Machine-learning estimates, not calculations

{"formula": "rhombohedral LaAlO3", "case": "H_int carrying total charge +1", "xc": "estimated r2SCAN", "migration enthalpy [eV]": 0.48}
{"formula": "zinc-blende GaAs", "case": "Mn interstitial, q = 0", "xc": "surrogate HSE06", "migration barrier [eV]": 0.4}
{"formula": "CoSi2", "sg": "Fm-3m", "case": "Pd_Si-V_Si pair, fluorite-type", "xc": "ML-predicted r2SCAN", "migration barrier [eV]": 1.83}
{"formula": "Al2O3", "case": "diffusing N interstitials carrying total charge +3, θ-phase", "xc": "ML-predicted r2SCAN", "kinetic barrier to long-range diffusion [eV]": 1.01}
{"formula": "TiN", "sg": "Fm-3m", "case": "vacancy-mediated bromine diffusion, rock-salt, on Ti's site, paired with a vacancy of Ti", "xc": "ML-estimated r2SCAN", "migration barrier [eV]": 3.46}
{"formula": "MgO", "case": "Na on interstitial sites with charge +1, rock-salt", "xc": "ML-estimated r2SCAN", "rate-limiting migration barrier [eV]": 1.12}
{"formula": "CdTe", "sg": "F-43m", "case": "migration of interstitial Sn, zinc-blende, charge 0", "xc": "estimated r2SCAN", "migration energy [eV]": 0.64}
{"formula": "diamond", "case": "interstitial Cr atom [+1]", "xc": "ML-estimated r2SCAN", "activation energy for migration [eV]": 2.05}
{"formula": "SiC", "sg": "F-43m", "case": "O migration by the vacancy mechanism, 3C, on C's site, paired with a vacancy of C, charge 0", "xc": "ML-estimated r2SCAN", "migration barrier [eV]": 4.02}
{"formula": "rock-salt TaC", "case": "diffusing F interstitials", "xc": "ML-estimated r2SCAN", "migration barrier [eV]": 1.28}
{"formula": "silicon", "case": "C(i), q = -2", "xc": "ML-HSE06", "rate-limiting migration barrier [eV]": 0.7}
{"formula": "La2O3", "sg": "P-3m1", "case": "Ta in interstitial configuration, q = +2, hexagonal", "xc": "ML-predicted HSE06", "migration energy [eV]": 1.72}
{"formula": "In2O3", "case": "vacancy-mediated Ag_In (V_In partner) carrying total charge -5, bixbyite", "xc": "ML-predicted HSE06", "migration barrier [eV]": 1.92}
{"formula": "β-Ga2O3", "case": "0 state of the Ni interstitial", "xc": "surrogate HSE06", "rate-limiting migration barrier [eV]": 0.36}
{"formula": "TiSi2", "sg": "Fddd", "case": "Mo migration by the vacancy mechanism, C54, on Si's site, paired with a vacancy of Si", "xc": "estimated r2SCAN", "migration energy [eV]": 1.92}
{"formula": "AlAs", "sg": "F-43m", "case": "Ga(i), q = +1, zinc-blende", "xc": "estimated r2SCAN", "migration barrier [eV]": 1.23}